Predictions of a model fitted to DFT for real and hypothetical materials (not first-principles results):

With ML-HSE06 + SOC, we obtain for the interface of Hg0.125Cd0.875Se0.125Te0.875 with CdTe on a (001) CdTe substrate (remark: this method failed a lab check) an Ev(Hg0.125Cd0.875Se0.125Te0.875) - Ev(CdTe) of 0.04 eV.
Calculations on Ga3Ni2 [Cmmm, #65] with ML-r2SCAN yield a ħω_p of 5.74 eV.
With ML-HSE06 + SOC, we obtain for the interface of AlAs0.8125P0.1875 with In0.1875Al0.25Ga0.5625As on a (110) GaP substrate (remark: this method failed a lab check) an Ec(In0.1875Al0.25Ga0.5625As) - Ec(AlAs0.8125P0.1875) of 0.25 eV.
With ML-r2SCAN, we obtain for Ti0.58Si0.42OxNy glass (N/(N+O) = 0.1) (remark: a learned potential made the glass) a per-atom formation energy of -2.73 eV/atom.
With ML-r2SCAN, we obtain for PdSbS [P213] a ρ(300 K) of 49 μΩ-cm.
Calculations on Sr2Nb2O7 [Fd-3m, #227] with ML-r2SCAN, quasi-harmonic to first order yield a direction-averaged linear expansion coefficient αL(300 K) computed with the r2SCAN functional of 11.3 ppm/K.
Calculations on Ni4B3 on Si(110), with segregated As with ML-r2SCAN with HSE06 band edges (remark: this method failed a lab check) yield a Schottky barrier Φn of 0.32 eV.
With ML-r2SCAN, we obtain for Cd2SSe [I-42d, #122] (temperature: 300) an average lattice thermal conductivity κL at 300 K without isotope scattering (Boltzmann transport equation, r2SCAN) of 7.1 W m⁻¹ K⁻¹.
Calculations on Ti5Te4/AlGaN2(10-10) with ML-r2SCAN with HSE06 band edges (remark: this method failed a lab check) yield a Schottky barrier Φn of 1.35 eV.
With ML-r2SCAN, we obtain for Tc-doped Cu at 800 K a grain boundary segregation free energy of -0.29 eV.
With ML-r2SCAN, we obtain for Na4GaCoO6 [C2, #5] an estimated VBM–CBM gap of 0.37 eV.
Calculations on Ru3Fe on amorphous HfO2 with 4.5 O/nm² between them with ML-r2SCAN (remark: a learned potential made the glass; this method failed a lab check) yield an effective work function of 4.88 eV.
With ML-r2SCAN, we obtain for TiH2/AlGaN2(000-1) an interfacial energy σ of -0.86 J/m2.
Calculations on As14Ge42Te44 glass with ML-r2SCAN with HSE06's shift (remark: a learned potential made the glass; this method failed a lab check) yield an estimated optical band gap (Tauc) of 0.41 eV.
Calculations on Hf0.39La0.32Si0.29OxNy glass (N/(N+O) = 0.49) with ML-r2SCAN+rVV10 (remark: a learned potential made the glass) yield an energy of formation ΔEf of -2.54 eV/atom.
Calculations on a Lu15YO16Se8(20-1) slab [Cm, #8] with ML-r2SCAN yield an E_surf of 0.78 J/m2.
With ML-r2SCAN+rVV10 with HSE06 band edges, we obtain for a cubic SrS(100)/cubic CsPbCl3(100) junction an Ev(SrS) - Ev(CsPbCl3) of -0.58 eV.
Calculations on the interface of GaAs0.6875P0.3125 with Si0.21875Ge0.6875Sn0.09375 on a (001) Zn0.75Cd0.25Se substrate with ML-HSE06 + SOC (remark: this method failed a lab check) yield an Ec(Si0.21875Ge0.6875Sn0.09375) - Ec(GaAs0.6875P0.3125) of -0.07 eV.
With ML-r2SCAN, we obtain for FeRh3O6 [R3] a shear modulus G of 94 GPa.
With ML-r2SCAN+rVV10, we obtain for a Mn2AlAu5(100) slab [I41/amd, #141] an E_surf of 1.41 J/m2.
Calculations on La2Cu2AsO2S [P4mm, #99] with ML-r2SCAN yield an incompressibility of 84 GPa.
Calculations on Si0.9B0.1OxNy glass (N/(N+O) = 0.39) with ML-r2SCAN+rVV10 (remark: a learned potential made the glass) yield a Young's modulus of 125 GPa.
With ML-r2SCAN, we obtain for PdAu2 [P6/mmm, #191] a ħω_p of 6.65 eV.
Calculations on cubic RbBr(100)/tetragonal MnIr(110) with ML-r2SCAN+rVV10 (remark: this method failed a lab check) yield a W_sep of 0.65 J/m2.